Surrogate-model predictions

Compound  Method  Remark  Work of separation W_sep [J/m^2]
P4/nmm ZrSiSe(001) on Pna21 ZnSiN2(100)  ML-predicted r2SCAN+rVV10  this method failed a lab check: work of separation  0.5
orthorhombic MoGe2(001) on monoclinic V2O5(001)  ML-predicted r2SCAN+rVV10  this method failed a lab check: work of separation  2.6
cubic TmNiSb(110) on rhombohedral RbLaO2(10-14)  ML-predicted r2SCAN+rVV10  -  1
tetragonal IrO2(100) on cubic ScPt(110)  ML-predicted r2SCAN+rVV10  -  4.8
I4/mmm NbPd3(101) on Pnma ZrPtGe(100)  ML-predicted r2SCAN+rVV10  -  4.2
cubic YZn(100) on tetragonal Mo5Ge3(100)  ML-predicted r2SCAN+rVV10  -  2.9
cubic RhSi(100) on trigonal Co2AlSi2(0001)  ML-predicted r2SCAN+rVV10  -  2.7
cubic Li(110) on tetragonal Y2BiO2(103)  ML-predicted r2SCAN+rVV10  -  1.2
cubic TaIr3(111) on tetragonal CuBSe2(103)  ML-predicted r2SCAN+rVV10  this method failed a lab check: work of separation  1.8
tetragonal IrO2(100) on tetragonal NbGa3(001)  ML-predicted r2SCAN+rVV10  -  3.3
orthorhombic MgTi2O5(110) on rhombohedral MgCN2(01-12)  ML-predicted r2SCAN+rVV10  -  1.4
cubic ZnTe(100) on tetragonal MgGeAs2(001)  ML-predicted r2SCAN+rVV10  -  1.4
cubic Au(111) on cubic YPt2(111)  ML-predicted r2SCAN+rVV10  -  3.4
Pm-3m ErMg(111) on I4/mcm Zr2Ni(110)  ML-predicted r2SCAN+rVV10  -  3.5
cubic TiRu(100) on hexagonal Pt2B(0001)  ML-predicted r2SCAN+rVV10  -  4.9
tetragonal ZnSnP2(100) on tetragonal Cu2ZnSnSe4(100)  ML-predicted r2SCAN+rVV10  -  1.4
hexagonal Ti2InN(0001) on tetragonal ZnCN2(110)  ML-predicted r2SCAN+rVV10  this method failed a lab check: work of separation  2.3
cubic Cu(111) on cubic ZrMo2(100)  ML-predicted r2SCAN+rVV10  -  3.5
cubic HfW2(110) on orthorhombic Hf3AlN(010)  ML-predicted r2SCAN+rVV10  -  4.5
cubic Li(111) on tetragonal Ta2Si(112)  ML-predicted r2SCAN+rVV10  -  2.3
trigonal Ge2As2Te5(0001) on cubic Li2Te(111)  ML-predicted r2SCAN+rVV10  -  0.3
R-3m RbSmSe2(10-14) on F-43m TmNiSb(110)  ML-predicted r2SCAN+rVV10  -  1
P6/mmm LaZn5(10-10) on P63/mmc LaSeF(10-12)  ML-predicted r2SCAN+rVV10  this method failed a lab check: work of separation  1.7
tetragonal TaRu(101) on orthorhombic Si2CN4(100)  ML-predicted r2SCAN+rVV10  this method failed a lab check: work of separation  2.6